Calculated results with some random noise added

[approximate HSE06 hybrid DFT] monoclinic HfO2 (space group P21/c), F on O's site next to Zr on Hf's site: transition level ε(−/0) measured from the VBM = 5.59 eV